Estimates from a network trained on simulations for real and hypothetical materials (not simulated directly)

Calculations on the Ba2ZnTeO6 (010) surface (space group C2/m, No. 12) with ML-r2SCAN meta-GGA yield a surface energy σ of 0.98 J m⁻². Calculations on the RhGaSnO5 (10-2) surface (space group P2/m, No. 10) with ML-r2SCAN meta-GGA yield a surface energy σ of 1.14 J m⁻². With ML-r2SCAN meta-GGA, we obtain for the NaLaTa2O7 (010) surface (space group Cmc2_1, No. 36) a surface energy σ of 0.71 J m⁻². With ML-r²SCAN+rVV10, we obtain for the (104) surface of KPdVO4 (space group P-1) a surface energy σ of 0.61 J m⁻².